Estimates, from a fitted model

Sample: ErTm3S5.97O0.03. Known ML-estimated E_g: 1.36 electronvolts.